ML-r²SCAN predicts that W3Se2S4 (Cmmm) has an ion-clamped dielectric constant (r²SCAN) of 10.5.
ML-r²SCAN gives C14H18N4O2 (P-1) an ion-clamped dielectric constant (r²SCAN) of 2.89.
ML-r²SCAN gives In2Hg3Se6 (R3) an ion-clamped dielectric constant (r²SCAN) of 8.7.
ML-r²SCAN+U and HSE06 gives sodium hexafluorozirconate(IV) (Na2ZrF6) (P-3) an ε_inf of 2.17.
ML-r²SCAN predicts that Al4ErPS3Cl6 (Fmm2) has an ion-clamped dielectric constant (r²SCAN) of 3.46.
ML-HSE06 gives SrTaPPdO8 (C2/m) an ε_inf of 3.97.
ML-HSE06 predicts that AlO (I4/mmm) has an ε_inf of 3.49.
ML-HSE06 predicts that MnPO4·H2O (C2/c) has an ε_inf of 3.13.
ML-HSE06 gives RbAlCl3F3 (Cm) an ε_inf of 2.26.
ML-r²SCAN predicts that InGe3Sb3Se10 (P-3) has an ion-clamped dielectric constant (r²SCAN) of 10.7.
ML-r²SCAN gives TiAg2Te3 (C2/m) an ε_inf of 16.9.
ML-r²SCAN gives aluminum orthovanadate (AlVO4) (I41/a) an ε_inf of 4.99.
ML-HSEsol gives YTaOsPtSb2 (Pmn21) an ε_inf of 15.2.
ML-HSE06 predicts that V4Ta2Y3Nd3O24 (P-1) has an ε_inf of 3.94.
ML-HSE06 gives ThCrBaN4 (P21/m) an ε_inf of 5.81.
ML-r²SCAN gives C6H8N2O2S (P-1) an ion-clamped dielectric constant (r²SCAN) of 2.94.
ML-HSE06 predicts that potassium aluminium sulfate (KAl(SO4)2) (P-6) has an ε_inf of 2.30.
ML-r²SCANh predicts that lithium indate (LiInO2) (I41/amd) has an ε_inf of 3.72.
ML-r²SCAN predicts that Mg2Ge5O12 (I222) has an ε_inf of 3.24.
ML-HSE06 predicts that Sr4Al6O16Se (I-43m) has an ε_inf of 2.47.
ML-r²SCAN and HSE06 predicts that C13H13ClN2O3 (P21) has an ε_inf of 2.80.
ML-r²SCAN gives strontium magnesium niobate (Sr3MgNb2O9) (P-3m1) an ε_inf of 4.33.
ML-r²SCAN gives Au2Ca3O6 (R3c) an ion-clamped dielectric constant (r²SCAN) of 4.76.
ML-HSEsol gives ZnSc4Se7 (C2) an ε_inf of 7.84.